Estimates for ideal, clean interfaces

Ag₃Sn(100) [Pmmn] grown on Cu₃Al(100) [Pmmn] / ML-estimated r2SCAN+rVV10 / separation work: 2.14 J m-2
P6/mmm ThNi2(10-10) on P6/mmm LaZn5(0001) / ML-estimated r2SCAN+rVV10 / separation work: 3.71 J m-2
I41md NbP(001) on P6/mmm YSi2(11-20) / ML-estimated r2SCAN+rVV10 / separation work: 3.24 J m-2
dicobalt silicide (100) [Pnma] grown on indium disilicate (110) [C2/m] / ML-estimated r2SCAN+rVV10 (remark: this method failed a lab check: work of separation) / separation work: 2 J m-2